Neural-network predictions for materials that may not exist:

crystal; space group; case; functional; remark; result
orthorhombic La-Pt-In compound LaPtIn2; Cmcm, no. 63; neutral La monovacancy, μ_La at the La-rich limit; ML-DFT-r2SCAN; -; E_f 3.15 eV
lead iodide monolayer contacted by palladium(110); -; -; ML-r2SCAN+rVV10; -; unrelaxed interfacial cleavage energy 1.54 J/m²
trigonal zirconium scandium gallium germanide (Zr7Sc4GaGe9); P3m1, no. 156; (01-12) facet; an ML model of the study of adsorption in HSE06 (starting from r2SCAN's structures); -; S adsorption energy (HSE06) -2.95 eV
monoclinic lutetium hafnium selenide (Lu8Hf3Se18); C2, no. 5; Zr dopant on a Hf site; an ML model of the study of a defect (r2SCAN, against HSE06's band edges, with one trapped carrier's self-interaction removed); further charges may be stable; defect formation energy E_f (EF at midgap, most favorable chemical potentials) 0.08 eV
vanadium diboride deposited on CdZnTe2(001); -; -; ML-r2SCAN with HSE06 band edges; this method failed a lab check; Schottky barrier to the conduction band 0.69 eV
orthorhombic Ag3BS4; Pmn21, no. 31; -; ML-DFT-r2SCAN; -; shear modulus G 12.4 GPa
trigonal Sc6CP2; P-3m1, no. 164; -; ML-DFT-r2SCAN; -; E_f -0.94 eV per atom
monoclinic strontium beryllium oxide (SrBe4O5); P21/c, no. 14; temperature: 300; ML-DFT-r2SCAN; -; κL (avg., isotopically pure, 300 K, r2SCAN-BTE) 5.6 W/m·K
R3m GeTe(11-20) on Fm-3m Cu(110), fit 4; -; -; ML-r2SCAN+rVV10; this method failed a lab check; ideal work of separation 1.86 J/m²
amorphous Ge0.54Se0.46; -; -; an ML model of a learned potential; -; mass density ρm 4.67 g/cm^3
triclinic diphosphorus tetrachloride; P-1, no. 2; (001) facet; ML-r2SCAN+rVV10; -; surface energy σ 0.10 J/m²
CaBZnVO6; Pnma; -; ML-DFT-r2SCAN; -; shear modulus G 50 GPa
cubic titanium rhodium aluminum carbide (Ti3RhAl2C); Fd-3m, no. 227; -; ML-DFT-r2SCAN; -; bulk modulus B0 177 GPa
arsenene monolayer contacted by lead(111); -; -; ML-r2SCAN+rVV10 with HSE06 band edges; this method failed a lab check; Schottky barrier to the conduction band 0.59 eV
phosphorene monolayer contacted by bismuth(0001); -; -; ML-r2SCAN+rVV10 with HSE06 band edges; this method failed a lab check; Schottky barrier to the conduction band 0.48 eV
InAlSb (In fraction 0.6875)/Zn0.3125Cd0.6875Se0.125Te0.875 (substrate: CdTe(001)); -; -; ML-HSE06 + spin-orbit coupling; this method failed a lab check; conduction band offset (Zn0.3125Cd0.6875Se0.125Te0.875 relative to In0.6875Al0.3125Sb) 0.03 eV
tetragonal strontium orthostannate; I4/mmm, no. 139; (101) facet, from the bulk band edges; ML-DFT-r2SCAN; -; ionisation energy 4.73 eV
cubic lithium gallium nitride; Ia-3, no. 206; -; ML-DFT-r2SCAN; -; static dielectric constant 11.3
rhombohedral Sr9Gd12Ti8Ni2O47; R3, no. 146; -; ML-r2SCAN and HSE06; -; high-frequency relative permittivity 4.83
NpTe3 bilayer; -; -; ML-r2SCAN+rVV10; this method failed a lab check; W_sep 0.361 J/m²
WNCl3 bilayer; -; -; ML-r2SCAN+rVV10; this method failed a lab check; W_sep 0.181 J/m²
β-Al0.75Ga1.25O3/β-Al0.25In0.5Ga1.25O3 on β-In0.25Ga1.75O3(010); -; -; an ML model of a dielectric-dependent hybrid + spin-orbit coupling; this method failed a lab check; conduction band offset (β-Al0.25In0.5Ga1.25O3 relative to β-Al0.75Ga1.25O3) -0.95 eV
amorphous Hf0.42Al0.39Ta0.19O1.9; -; -; ML-r2SCAN with HSE06's shift; "a learned potential made the glass; this method failed a lab check"; estimated band gap energy by the Tauc method 5.05 eV
NbW/a-Al2O3 gate stack, with 2 O/nm² at the interface; -; -; ML-DFT-r2SCAN; "a learned potential made the glass; this method failed a lab check"; metal gate effective work function 4.05 eV
antimonene monolayer contacted by lead(100); -; -; ML-r2SCAN+rVV10; -; unrelaxed interfacial cleavage energy 0.38 J/m²
orthorhombic TlAgTe(001)/antifluorite lithium oxide (111) junction; -; -; ML-r2SCAN+rVV10; this method failed a lab check; ideal work of separation 0.41 J/m²
tetragonal La-Co-Cu-Ga compound LaCoCuGa2; P4/nmm, no. 129; Cu hopping between interstitial positions, path: the easiest; ML-r2SCAN on a learned potential's paths; -; migration energy ΔEm 0.33 eV
CsK2Zn2F7; I4/mmm; -; ML-DFT-r2SCAN; -; hole eff. mass 2.35 m_0
rhombohedral Hg2CdBr3F; R3c, no. 161; -; ML-r2SCAN+rVV10; -; effective mass of electrons 0.44 m_0
amorphous Ge0.27Si0.17Sb0.17Se0.39; -; -; ML-r2SCAN+rVV10; a learned potential made the glass; material density 4.48 g/cm^3
monoclinic strontium chromium gallium fluoride (Sr8Cr4Ga3F21); P2/c, no. 13; -; ML-r2SCAN+U; without LO-TO splitting; highest phonon wavenumber at q = 0 (without LO–TO splitting) 485 cm^-1
amorphous Sb53Y47 oxynitride with 33% N; -; -; an ML model of a learned potential; -; mass density ρm 5.19 g/cm^3